Estimates for ideal, clean interfaces

tetragonal Ca3BN3 (110) covered by hexagonal Zr (10-10); ML-r²SCAN+rVV10 (remark: this method failed a lab check: work of separation); ideal work of separation (W_sep) 2.13 J/m²
Pm-3m TiRu(111) on P4/mmm TiAl(101); ML-r²SCAN+rVV10; ideal work of separation (W_sep) 4.29 J/m²
wurtz-stannite Cu2MgSiSe4 (010) covered by cubic HfRu (100); ML-r²SCAN+rVV10 (remark: this method failed a lab check: work of separation); ideal work of separation (W_sep) 2.27 J/m²
α-cristobalite-type SiO2 (111) with a Fe (110) overlayer; ML-r²SCAN+rVV10 (remark: this method failed a lab check: a work of adhesion's change between two substrates); separation work 1.21 J/m²
tetragonal CoSn2 (101) covered by tetragonal Mo3B2 (201); ML-r²SCAN+rVV10; ideal work of separation (W_sep) 3.3 J/m²
I-42m V3S(100) on F-43m TbNiSb(100); ML-r²SCAN+rVV10 (remark: this method failed a lab check: work of separation); ideal work of separation (W_sep) 2.94 J/m²
orthorhombic IrSi (101) covered by cubic TiIr3 (100); ML-r²SCAN+rVV10; ideal work of separation (W_sep) 4.78 J/m²
monoclinic MoTe2 (001) covered by cubic Nb3Ge (111); ML-r²SCAN+rVV10; ideal work of separation (W_sep) 1.92 J/m²
cubic pyrochlore Ca2Nb2O7 (110) covered by monoclinic NbSb2 (001); ML-r²SCAN+rVV10 (remark: this method failed a lab check: work of separation); ideal work of separation (W_sep) 1.26 J/m²
ScB2 (10−11) with a V (110) overlayer; ML-r²SCAN+rVV10 (remark: this method has passed no lab check, and failed one on pairs that react); separation work 4.02 J/m²
P3121 BiPO4(0001) on P63/mmc MnTe(0001); ML-r²SCAN+rVV10; ideal work of separation (W_sep) 0.84 J/m²
rutile-type RuO2 (101) covered by cubic YB12 (111); ML-r²SCAN+rVV10; ideal work of separation (W_sep) 4.15 J/m²
P-62m TaN(10-10) on P-3m1 SnSe2(0001); ML-r²SCAN+rVV10 (remark: this method failed a lab check: work of separation); ideal work of separation (W_sep) 2.22 J/m²
cubic MgAu (111) covered by face-centered cubic Pt (100); ML-r²SCAN+rVV10; ideal work of separation (W_sep) 3.61 J/m²
tetragonal TiGa3 (112) covered by cubic ZrC (100); ML-r²SCAN+rVV10; ideal work of separation (W_sep) 2.18 J/m²
OsB2 (210) with a Fe (110) overlayer; ML-r²SCAN+rVV10 (remark: this method has passed no lab check, and failed one on pairs that react); separation work 3.76 J/m²
orthorhombic Pd7Se4 (010) covered by monoclinic Ni5Ge3 (110); ML-r²SCAN+rVV10; ideal work of separation (W_sep) 2.79 J/m²
zircon-type ThSiO4 (110) covered by face-centered cubic Rh (100); ML-r²SCAN+rVV10 (remark: this method failed a lab check: work of separation); ideal work of separation (W_sep) 1.4 J/m²
R32 Ni3Se2(10-11) on Pm-3m ScAl3(100); ML-r²SCAN+rVV10; ideal work of separation (W_sep) 2.27 J/m²
Pm-3m NdZn(111) on P-3m1 La2O3(0001); ML-r²SCAN+rVV10 (remark: this method failed a lab check: work of separation); ideal work of separation (W_sep) 1.31 J/m²
tetragonal zirconia-type HfO2 (001) with a Sb (0001) overlayer; ML-r²SCAN+rVV10 (remark: this method failed a lab check: a work of adhesion's change between two substrates); separation work 0.33 J/m²
orthorhombic CaNb2O4 (010) covered by cubic FeCo (110); ML-r²SCAN+rVV10 (remark: this method failed a lab check: work of separation); ideal work of separation (W_sep) 1.33 J/m²
hexagonal Hf (10-10) covered by orthorhombic Ni3B (001); ML-r²SCAN+rVV10; ideal work of separation (W_sep) 6.04 J/m²
orthorhombic BaCl2 (100) covered by tetragonal MoB (001); ML-r²SCAN+rVV10 (remark: this method failed a lab check: work of separation); ideal work of separation (W_sep) 0.67 J/m²